Surrogate-model predictions

zinc-blende ZnTe, extra, interstitial Be atom beside Hf substituting for Zn by ML-predicted HSE06 -> binding energy for Hf_Zn(+2) + Be_i(+2) → Hf_Zn–Be_i(+4) -1.34 eV
diamond-cubic Ge (Fd-3m), substitutional Zr on the Ge sublattice beside substitutional Y on the Ge sublattice by ML-predicted HSE06 -> binding energy (positive if they attract) (Y_Ge(-1) + Zr_Ge(0) + h⁺ → Y_Ge–Zr_Ge(0)) 0.15 eV
HfZrO4 (Pc), first-neighbour pair formed by In occupying one Zr site and Si occupying one Hf site, an ordered alloy by surrogate HSE06 -> pair binding energy for a Fermi level at the host's own trapped hole's level 0.43 eV
monoclinic ZrO2, complex of a missing Zr atom and interstitial Li by estimated HSE06 -> binding energy of the -3 complex 3.14 eV
C-type Y2O3, nearest-neighbor pair of Hf replacing an Y atom and Ga substituting for Y by estimated HSE06 -> binding energy (positive if they attract) (Ga_Y(+1) + Hf_Y(+1) → Ga_Y–Hf_Y(+2)) 0 eV
polar orthorhombic HfO2, B on Hf's site next to Zr on Hf's site by ML-estimated HSE06 -> neutral-state association energy 0.03 eV
β-Si3N4, P in place of one Si atom next to substitutional Sn on the Si sublattice by ML-HSE06 -> binding energy for all-neutral constituents 0.45 eV
2H-MoS2 (P63/mmc), fluorine atom occupying a sulfur site next to a sodium atom at an interstitial site by ML-estimated HSE06 -> binding energy (positive if they attract) (F_S(-1) + Na_i(+1) → F_S–Na_i(0)) 0.73 eV